V3Sc on amorphous Al2O3 with 4.5 O/nm² between them / ML-r2SCAN (remark: a learned potential made the glass; this method failed a lab check) / effective metal work function 3.44 eV
calcium in hexagonal close-packed cobalt at 800 K / ML-r2SCAN / free energy of grain boundary segregation -1.34 eV